Estimates, from a fitted model

# ML-estimated band gap [eV]; ML-estimated Debye temperature Θ_D [kelvins]; ML-estimated thermal conductivity [W/(cm K)]; ML-estimated atomic volume Ω [Å³]
Ag₂Ga₂SSe₃: 2.0, 210, 0.0065, 23.5
V₀.₄Hg₀.₆Cl₃: 2.2, 147, 0.0059, 25.8
KNb₂TeS₆: 1.2, 217, 0.014, 24.4
Pb₂.₇Zr₀.₃O₄: 2.5, 213, 0.010, 17.43
Gd₁.₉₇Nd₀.₀₃Te₃ (P4̄m2): 0.73, 198, 0.010, 31.1
Cd₂GeSe₄: 1.8, 193, 0.013, 26.4
Sr4Se3O: 3.5, 252, 0.033, 27.0
RbSnF₀.₁₃Br₂.₈₇: 2.2, 132, 0.0036, 36.3
Cr₀.₉₉₅Te₀.₀₀₅N₂: 1.0, 977, 0.47, 7.99
Na₄Ge₃B₆S₁₇: 3.1, 277, 0.022, 20.5
H₁₆PtC₁₄S₄N₈: 2.3, 247, 0.030, 11.60
Nd(CuS)₃: 1.7, 294, 0.010, 18.01
Tl₂Se₇Bi₃F: 0.71, 144, 0.0049, 27.0
Ge4C: 1.0, 439, 0.21, 17.78
NaSm₀.₈Gd₀.₂S₂: 3.4, 290, 0.020, 23.5
La₈Sb₁.₈As₀.₂S₁₅: 2.2, 272, 0.009, 24.9